Estimates, from a fitted model

# ML-estimated bulk modulus B [GPa]; ML-estimated highest zone-center phonon frequency [meV]
Zn3Mo0.4W0.6N4 | 150, 110
Co0.7Mn0.3 | 150, 37
Ce2 Er2 K2 O7 | 90, 74
Be1 F1 H1 | 21, 250
Cd1 K1 Sb1 | 25, 19
N4 Pb1 Si1 Zn2 | 160, 110
In0.02Cu0.98I | 36, 18
Br10 O7 Si6 (P2_1/m) | 12, 140
I1 O3 Re1 | 17, 130
Ta3AlB2 | 250, 86
Ca1 Fe9 P5 | 160, 55
Hg1 Rh1 | 160, 22
Ba5Nb3H0.025S9.75F3.25 | 45, 73
Cd1 Co1 | 100, 29
Ge1 Rh1 Sr2 | 43, 27
Co1 Sn4 | 79, 24
As2 O7 Zr1 | 74, 130
B1 Nb2 Se1 | 180, 75
Ge3 Ir1 Tm1 | 120, 34
NiPtPbO5 | 170, 83
Si6 Te4 Zr3 | 42, 50
Al1 N4 Si1 Ti6 | 210, 75
Br1 Co1 F1 | 29, 52
Gd2 O7 Sc2 Sr1 | 150, 86